Q: What does ML-r2SCAN+rVV10 give for Tl and Se on each other's sites in Tl<sub>2</sub>Se<sub>2</sub> (P6<sub>3</sub>/mmc) (charge: 0)?
A: The E<sub>f</sub> (close antisite pair) is 2.5 eV.

Q: What does ML-r2SCAN with hybrid band edges give for the GaN–amorphous Bi<sub>0.7</sub>Ho<sub>0.3</sub>O<sub>1.5</sub> interface (remark: a learned potential made the glass; this method failed a lab check; 4f levels left out)?
A: The conduction band offset (Bi<sub>0.7</sub>Ho<sub>0.3</sub>O<sub>1.5</sub> relative to GaN) is 0.3 eV.

Task: estimate the ML-DFT (r2SCAN) result for amorphous Si27Sn11Sb41S21 (remark: a learned potential made the glass).
Answer: static relative permittivity ε<sub>r</sub> 26

Q: What does ML-DFT (r2SCAN) give for Al<sub>3</sub>RbP<sub>6</sub>O<sub>20</sub> (C222<sub>1</sub>)?
A: The modulus of rigidity (G) is 45 GPa.

Task: estimate the ML-DFT (r2SCAN) result for Rh<sub>2</sub>NiBa (R3m).
Answer: ω<sub>p</sub> 3.1 eV

Q: What does ML-r2SCAN with HSE06's shift give for Ta<sub>58</sub>Ga<sub>19</sub>Ge<sub>23</sub> glass (at.%) (remark: a learned potential made the glass; this method failed a lab check)?
A: The estimated Tauc gap is 2.7 eV.

Task: estimate the ML-DFT (r2SCAN) result for YGe<sub>3</sub>N<sub>5</sub> (Pna2<sub>1</sub>).
Answer: electron effective mass m* 0.3 m₀

Task: estimate the ML-DFT (r2SCAN) result for SbH11C12O3F10 (P-1).
Answer: high-frequency dielectric constant ε<sub>∞</sub> 2.4

Task: estimate the ML-DFT (r2SCAN) result for Li<sub>5</sub>N<sub>6</sub>Mg<sub>6</sub> (P-31m).
Answer: estimated energy gap 0.0 eV

Q: What does ML-r2SCAN+rVV10 give for HfZn<sub>16</sub>Cd<sub>15</sub>SiTe<sub>31</sub> (Cm)?
A: The mean κ<sub>lat</sub> at 300 K with no phonon–isotope scattering (r2SCAN phonon BTE) is 2.7 W/m·K.

Q: What does an ML model of a learned potential give for amorphous Si48Ta31Al21 oxide?
A: The specific mass is 3.8 g/cm^3.

Task: estimate the ML-DFT (r2SCAN) result for Sr<sub>3</sub>SeF<sub>4</sub> (R-3m).
Answer: bulk modulus B 64 GPa

Q: What does ML-DFT (r2SCAN) give for Nb and Ga on each other's sites in GaCrNbC (P-6m2) (charge: 0)?
A: The E<sub>f</sub> (close antisite pair) is 3.1 eV.

Q: What does ML-r2SCAN with HSE06 band edges give for a TiPt<sub>3</sub>/diamond(110) Schottky junction (remark: this method failed a lab check)?
A: The electron injection barrier is 4.3 eV.

Task: estimate the ML-hybrid DFT (HSE06) result for NiTi<sub>6</sub>Ba<sub>3</sub>As<sub>2</sub>O<sub>20</sub> (Fmm2).
Answer: estimated energy gap 3.3 eV

Q: What does ML-r2SCAN+rVV10 give for P63/mmc Hf(0001) on Pnma GeSe(100) (remark: this method failed a lab check)?
A: The ideal work of separation (W<sub>sep</sub>) is 2.6 J/m^2.

Q: What does ML-DFT (PBEsol) give for BiHfMg<sub>14</sub> (Pmmn)?
A: The modulus of rigidity (G) is 20 GPa.

Q: What does ML-r2SCAN with hybrid band edges give for the InSb–amorphous Ti<sub>x</sub>Zr<sub>1−x</sub>O<sub>2</sub> (x = 0.8) interface (remark: a learned potential made the glass; this method failed a lab check)?
A: The conduction band offset (Ti<sub>0.8</sub>Zr<sub>0.2</sub>O<sub>2</sub> relative to InSb) is 1.8 eV.

Q: What does ML-r2SCAN+rVV10 give for Ni(001) on TaB(111) (CrB structure) (remark: this method failed a lab check)?
A: The separation work is 5.0 J/m^2.

Q: What does ML-DFT (r2SCAN) give for a (112)-oriented ZnHfGe surface (I4/mmm)?
A: The workfunction is 4.4 eV.

Q: What does ML-DFT (r2SCAN) give for Co<sub>77</sub>Ti<sub>9</sub>B<sub>3</sub>P<sub>11</sub> glass (at.%) (remark: a learned potential made the glass)?
A: The energy of formation from the elements is -0.1 eV/atom.

Task: estimate the ML-TASK result for NiGa<sub>2</sub>PO<sub>2</sub>F<sub>2</sub> (R-3m).
Answer: estimated energy gap 0.0 eV

Q: What does ML-r2SCAN with HSE06 band edges give for an interstitial cobalt atom (Co<sub>i</sub>) in Si (Fd-3m) (in the growth that favours it most) (remark: further charges may be stable)?
A: The E<sub>form</sub> (E<sub>F</sub> at midgap) is 2.5 eV.

Task: estimate the ML-r2SCAN+rVV10 result for a neutral P vacancy in Be4P2Se (Fd-3m) (P-rich).
Answer: defect formation energy 4.0 eV

Q: What does ML-hybrid DFT (HSE06) give for the (100) TbTaO3 surface (Pnma, no. 62) (from the bulk band edges) (remark: 4f levels left out)?
A: The ionization energy is 3.6 eV.

Q: What does ML-DFT (r2SCAN) give for Y<sub>2</sub>GeO<sub>5</sub> (Pnma)?
A: The effective mass (holes) is 3.0 m₀.

Q: What does ML-r2SCAN+rVV10 with HSE06 band edges give for carbon incorporated on the phosphorus sublattice (C<sub>P</sub>) in In<sub>2</sub>AsP (R3m) (in the growth that favours it most) (remark: further charges may be stable)?
A: The E<sub>form</sub> (E<sub>F</sub> at midgap) is 2.4 eV.

Q: What does ML-r2SCAN+rVV10 give for Au(111) on top of rock salt-type NaF(110) (remark: this method failed a lab check)?
A: The separation work is 0.5 J/m^2.

Q: What does ML-DFT (r2SCAN) give for TiVSi (P4/nmm)?
A: The modulus of rigidity (G) is 73 GPa.

Task: estimate the ML-r2SCAN+U and HSE06 result for K<sub>2</sub>HgCrN<sub>6</sub>O<sub>12</sub> (Fm-3).
Answer: high-frequency dielectric constant ε<sub>∞</sub> 2.8

Task: estimate the ML model of a learned potential result for amorphous Ge26Ga16Se58.
Answer: specific mass 4.6 g/cm^3

Task: estimate the ML-DFT (r2SCAN) result for amorphous SiO<sub>2</sub>–Y<sub>2</sub>O<sub>3</sub>–Al<sub>2</sub>O<sub>3</sub> (88.3 mol% SiO<sub>2</sub>, 6.1 mol% Y<sub>2</sub>O<sub>3</sub>, 5.6 mol% Al<sub>2</sub>O<sub>3</sub>) (remark: a learned potential made the glass).
Answer: estimated bandgap energy with band tails included 4.9 eV